1. Cu2GeTe3(101) contact to ScNbO4(110): ML-r²SCAN+rVV10 with HSE06 band edges (remark: this method failed a lab check) Schottky barrier to the conduction band 1.3 eV
2. monoclinic BaCa2Ge2 in P21/m, monoclinic: ML-DFT-r2SCAN K_0 35 GPa
3. non-crystalline B36C38N26 (at.%, mass density 2.751 g cm⁻³): ML-r²SCAN+rVV10 (remark: a learned potential made the glass) Young's modulus 396 GPa
4. tetragonal SHg6 in P4/mmm, tetragonal: ML-DFT-r2SCAN predicted electronic band gap 0.0 eV